## glassy Ga–Ge–As–Te–Se (13 at.% Ga, 15 at.% Ge, 18 at.% As, 19 at.% Te and 35 at.% Se)
ML-r2SCAN+D3 results
remark: a learned potential made the glass
predicted band gap (tail states excluded): 1.36 eV

## amorphous Si43Al29La25Y3 oxide
ML-DFT-HSE06 results
remark: a learned potential made the glass
predicted electronic band gap taking tail states into account: 5.67 eV

## glassy SiAlScOx (Si:Al:Sc = 49:48:3)
ML-DFT-r2SCAN results
remark: a learned potential made the glass
predicted electronic band gap taking tail states into account: 4.47 eV

## glassy Al-Si-O-N (cation ratio Al:Si = 54:46, N/(N+O) = 0.2)
ML-DFT-HSE06 results
remark: a learned potential made the glass
predicted electronic band gap taking tail states into account: 4.57 eV